| formula | space group | method | energy of formation [eV per atom] |
|---|---|---|---|
| Sc6Al4Zn3B6Ir3Rh12 | R-3m | ML-r2SCAN | -0.9 |
| AlSnTaO6 | No. 163 | ML-r2SCAN+rVV10 | -2.8 |
| KAg3GaTa3O12 | No. 11 | ML-r2SCAN | -2.1 |
| Si16C15N | No. 8 | ML-r2SCAN | -0.3 |
| La2HfSe5 | No. 62 | ML-r2SCAN | -2.0 |
| YbAgMgP2 | No. 156 | ML-HSE06 | -0.9 |
| RuSi15C16 | No. 156 | ML-r2SCAN | -0.2 |
| Ru2AuZn2 | No. 127 | ML-r2SCAN | 0.0 |